ML-DFT-r2SCAN gives Zn2Gd2O5 [R-3m] (T = 300 K) an isotopically pure lattice thermal conductivity of 5.4 W/(m K). ML-DFT-r2SCAN predicts that SrIn2Si3O10 [P21/m] (at 300 K) has an isotopically pure lattice thermal conductivity of 4.3 W/(m K). ML-DFT-r2SCAN predicts that AlCoLa3S7 [P63] (temperature: 300) has a mean lattice thermal conductivity with one isotope of each element at 300 K by the Boltzmann equation in r2SCAN of 1.28 W/(m K). ML-DFT-r2SCAN predicts that Ba2YTaO6 (barium yttrium tantalate) [P21/c] (T = 300 K) has an isotopically pure lattice thermal conductivity of 2.21 W/(m K). ML-DFT-r2SCAN predicts that AlLaTeO6 [P-31c] (T = 300 K) has an isotopically pure lattice thermal conductivity of 7.8 W/(m K). ML-DFT-r2SCAN gives AgCe2Li3Se6 [C2/m] a mean lattice thermal conductivity with one isotope of each element at 300 K by the Boltzmann equation in r2SCAN of 0.87 W/(m K). ML-DFT-r2SCAN gives Ba2PtP2O8 [P2/c] (T = 300 K) an isotopically pure lattice thermal conductivity of 2.39 W/(m K). ML-DFT-r2SCAN predicts that Lu2Li6Sr2O9 [I-4] (T = 300 K) has an isotopically pure lattice thermal conductivity of 2.77 W/(m K).